Approximate values from a learned model for real and hypothetical materials (not first-principles results)

HfS₂ (space group R-3m, no. 166), hydrogen interstitial, Δμ at the growth limit of lowest defect ΔHf | ML-r2SCAN+rVV10 with HSE06 band edges (remark: further charges may be stable) | defect formation energy E^f for a mid-gap Fermi level 0.82 eV
BaHfN₂ (space group R-3m, no. 166), vacancy on the hafnium sublattice, Δμ at the growth limit of lowest defect ΔHf | ML-r2SCAN with HSE06 band edges (remark: further charges may be stable) | defect formation energy E^f for a mid-gap Fermi level 5.31 eV
GaBO₃ (space group R-3c, no. 167), hydrogen interstitial | an ML model of the study of a defect (r2SCAN, against HSE06's band edges) (remark: further charges may be stable) | mid-gap defect formation energy in the most favourable chemical-potential limit 1.45 eV
AgBi₄F₁₃ (space group I-4, no. 82), erbium-for-silver substitution, Δμ at the growth limit of lowest defect ΔHf | ML-r2SCAN with HSE06 band edges (remark: further charges may be stable) | defect formation energy E^f for a mid-gap Fermi level 1.83 eV
SrPtUO₆ (space group P-31c, no. 163), fluorine-for-oxygen substitution, Δμ at the growth limit of lowest defect ΔHf | ML-r2SCAN with HSE06 band edges (remark: further charges may be stable) | defect formation energy E^f for a mid-gap Fermi level 1.12 eV
Ca₄Al₂Si₂O₁₁ (space group C2, no. 5), vanadium-for-aluminum substitution, Δμ at the growth limit of lowest defect ΔHf | ML-r2SCAN with HSE06 band edges (remark: further charges may be stable) | defect formation energy E^f for a mid-gap Fermi level 0.42 eV
arsenopyrite-type FeSbS, fluorine-for-sulfur substitution, Δμ at the growth limit of lowest defect ΔHf | ML-r2SCAN+rVV10 with HSE06 band edges (remark: further charges may be stable) | defect formation energy E^f for a mid-gap Fermi level 2.12 eV
CdInSbTe (space group R3m, no. 160), nickel-for-indium substitution, Δμ at the growth limit of lowest defect ΔHf | ML-r2SCAN+rVV10 with HSE06 band edges (remark: further charges may be stable) | defect formation energy E^f for a mid-gap Fermi level 1.92 eV